Estimates from a network trained on simulations for possibly hypothetical materials.

The (10-14) surface of BeHgSe<sub>2</sub> (beryllium mercury selenide) (space group #160) (from the bulk band edges) was studied in ML-HSE, where its electron affinity equals 4.53 eV.

Within ML-r2SCAN+rVV10, the (0001) surface of Cd1 Sb1 Te3 (space group #148) (from the bulk band edges) is found to have an electron affinity of 4.70 eV.

The (010) surface of Rb1 S3 Sb1 (space group #4) (from the bulk band edges) was studied in ML-r2SCAN+rVV10, where its electron affinity equals 3.25 eV.

Within ML-r2SCAN+rVV10, the (102) surface of stannite Cu<sub>2</sub>CdSnTe<sub>4</sub> (from the bulk band edges) is found to have an electron affinity of 4.85 eV.

The (01-12) surface of CuCl<sub>3</sub> (copper chloride) (space group #148) (from the bulk band edges) was studied in ML-HSE, where its electron affinity equals 6.66 eV.

The (112) surface of Ba2NiMoO6 (space group I4/m) (from the bulk band edges) was studied in ML-r2SCAN+U, where its electron affinity equals 3.44 eV.

The (130) surface of BaLa2Se4 (space group Cmcm) (from the bulk band edges) was studied in ML-r2SCAN+rVV10, where its electron affinity equals 3.32 eV.

The (01-12) surface of Ba<sub>3</sub>MgPtO<sub>6</sub> (barium magnesium platinum oxide) (space group #167) (from the bulk band edges) was studied in ML-r²SCAN, where its electron affinity equals 0.95 eV.

Within ML-HSE, the (31-1) surface of BaZnMg<sub>2</sub>S<sub>4</sub> (barium zinc magnesium sulfide) (space group #10) (from the bulk band edges) is found to have an electron affinity of 2.35 eV.

Within ML-r²SCAN, the (11-2) surface of Ac2CuP2O (space group C2/m) (from the bulk band edges) is found to have an electron affinity of 3.27 eV.

Within ML-r2SCAN+rVV10, the (10-10) surface of GeF2 (space group P-3m1) (from the bulk band edges) is found to have an electron affinity of 2.40 eV.

Within ML-HSE, the (101) surface of MgY<sub>2</sub>O<sub>4</sub> (magnesium yttrium oxide) (space group #62) (from the bulk band edges) is found to have an electron affinity of 0.85 eV.

The (10-14) surface of Cs3 K9 Nb4 S12 Te4 (space group #166) (from the bulk band edges) was studied in ML-r2SCAN+rVV10, where its electron affinity equals 2.15 eV.

Within ML-HSE, the (001) surface of As4 O14 Ra1 V2 (space group #2) (from the bulk band edges) is found to have an electron affinity of 4.38 eV.

Within ML-r²SCAN, the (210) surface of BaEr<sub>2</sub>Te<sub>4</sub> (barium erbium telluride) (space group #62) (from the bulk band edges) (remark: 4f levels left out) is found to have an electron affinity of 3.94 eV.

Within ML-HSE, the (111) surface of CdSr5O6 (space group C2/m) (from the bulk band edges) is found to have an electron affinity of 0.37 eV.

Within ML-HSE, the (110) surface of Ba7GeN6 (space group Pbcn) (from the bulk band edges) is found to have an electron affinity of 0.37 eV.

The (10-1) surface of lanthanum fluoride selenide (space group #11) (from the bulk band edges) was studied in ML-HSE, where its electron affinity equals 2.80 eV.

Within ML-r²SCAN, the (110) surface of manganese dioxide (space group #60) (from the bulk band edges) is found to have an electron affinity of 6.88 eV.

Within ML-HSE, the (0001) surface of S1 Sb2 Sr2 Zn2 (space group #194) (from the bulk band edges) is found to have an electron affinity of 3.06 eV.

The (11-1) surface of HoO<sub>2</sub> (holmium oxide) (space group #12) (from the bulk band edges) was studied in ML-r²SCAN (remark: 4f levels left out), where its electron affinity equals 1.48 eV.

Within ML-HSE, the (001) surface of Cs16In3AgPt12 (space group P1) (from the bulk band edges) is found to have an electron affinity of 0.84 eV.

The (010) surface of N1 O6 Sb3 (space group #8) (from the bulk band edges) was studied in ML-r²SCAN, where its electron affinity equals 4.44 eV.

Within ML-r²SCAN, the (112) surface of chalcopyrite BeSnP<sub>2</sub> (from the bulk band edges) is found to have an electron affinity of 4.21 eV.